Machine-learning estimates, not calculations

baddeleyite-type hafnium(IV) oxide, complex formed by Ta incorporated on the Hf sublattice and a Li interstitial; ML-predicted HSE06 (remark: shallow levels aren't counted); (+/0) level relative to the valence band maximum 4.78 eV
4H-carborundum, complex formed by Ge incorporated on the C sublattice and S incorporated on the C sublattice; ML-estimated HSE06 (remark: shallow levels aren't counted); (+/0) level relative to the valence band maximum 2.77 eV
alpha-aluminum(III) oxide (R$\bar{3}$c), complex formed by S incorporated on the O sublattice and a Cu interstitial; estimated HSE06; pairing energy ($\mathrm{S_{O}}^{2+}$ + $\mathrm{Cu_{i}}^{2+}$ -> ($\mathrm{S_{O}}$–$\mathrm{Cu_{i}}$)$^{4+}$, > 0 is attractive) -0.92 eV